Within ML-r2SCAN+rVV10, Be₃GePt₃S₈ [Cm] (remark: without LO-TO splitting) is found to have a highest optical phonon frequency at Γ of 614 cm-1.

MgRu [Cmcm] was studied in ML-DFT (r2SCAN) (remark: without LO-TO splitting), where its highest optical phonon frequency at Γ equals 324 cm-1.